Estimates from a network trained on simulations for known or invented materials (not calculations):

Compound & Symmetry & System & Method & Remark & Result \\
\hline
zirconium boride ZrB$_{2}$ & P6/mmm, #191 & B_Zr + Zr_B antisite pair, charge: 0 & ML-r²SCAN & - & energy required to interchange two atoms on nearby lattice sites 13.83 eV \\
potassium zirconium oxide K$_{3}$ZrO$_{4}$ & I4/mmm, #139 & - & ML-HSE06 & - & electronic part of the relative permittivity (ε$_{el}$) 2.94 \\
Br$_{3}$I$_{4}$TeTi$_{3}$ & P3m1, #156 & - & ML-r2SCAN+rVV10 & - & effective mass (holes) 4.8 m_0 \\
Fe3CrO6 & Ima2 & - & ML-r2SCAN+U+rVV10 & - & effective mass (holes) 4.9 m_0 \\
Sb & R-3m, #166 & dilute Ag dopant & ML-r2SCAN+rVV10 & - & solution energy relative to the elemental solute 0.87 eV \\
AlSb$_{0.5625}$As$_{0.4375}$/AlSb$_{0.8125}$As$_{0.1875}$ interface, pseudomorphic on InP(001) & - & - & ML-HSE06+SOC & this method failed a lab check & conduction band offset ΔE$_{c}$ (positive if lower in AlAs$_{0.4375}$Sb$_{0.5625}$) -0.01 eV \\
P6$_{3}$/mmc CuS(0001) grown on C2/c BiO$_{2}$(111) & - & - & ML-r2SCAN+rVV10 & this method failed a lab check & work of separation W$_{sep}$ 1.34 J/m^2 \\
americium rhodium tungsten oxide AmRhWO$_{6}$ & Pc, #7 & - & ML-r2SCAN+U & - & predicted energy band gap 0.43 eV \\